Estimated by a model fitted to DFT

Task: estimate the surrogate DFT-HSE06 result for migration of the Ta_Si–V_Si pair in 4H-carborundum (charge state -2).
Answer: migration barrier 3.45 eV